Machine-learning estimates, not calculations

scandium monogermanide (111) (Cmcm) on AuZn(110) (Pm-3m)
functional: ML-predicted r2SCAN+rVV10
W_sep: 2 J m⁻²

Pm-3m YPd3(100) on I-42m Cu2HgGeS4(001)
functional: ML-predicted r2SCAN+rVV10
remark: this method failed a lab check: work of separation
W_sep: 2.4 J m⁻²

aluminum diboride (0001) (P6/mmm) on CoPt(001) (P4/mmm)
functional: ML-predicted r2SCAN+rVV10
W_sep: 5.2 J m⁻²

pentamolybdenum trisilicide (110) (I4/mcm) on Ta2Se(001) (P4/nmm)
functional: ML-predicted r2SCAN+rVV10
W_sep: 1.2 J m⁻²